Properties predicted by machine learning for known or invented materials:

formula & symmetry & theory & cohesive energy [eV atom⁻¹] \\
\hline
Ir2Ge2Al & I4/mmm & ML-r2SCAN & 5.45 \\
CdCu2O2 & P2_1/c & ML-r2SCAN+rVV10 & 3.85 \\
Rb3Cu5Se5 & Cmcm & ML-r2SCAN+rVV10 & 3.44 \\
C16H10Cu3N7O3 & P1 & ML-r2SCAN+rVV10 & 5.16 \\
La6Zn3InCu7Pd & P-4m2 & ML-r2SCAN & 3.74 \\
Mg3Zn6Ag5Au12 & R-3m & ML-r2SCAN & 2.93 \\
FrIF2 & R-3m & ML-r2SCAN & 2.96 \\
TaPdH & Cmcm & ML-r2SCAN & 5.10 \\
Ti12RhSn3 & Pmmm & ML-r2SCAN & 4.80 \\
Na2BiGaTe4 & R-3m & ML-r2SCAN+rVV10 & 2.82 \\
CsCr3S5 & C2/m & ML-r2SCAN & 4.07 \\
MnAuAl & P4/mmm & ML-r2SCAN & 3.73 \\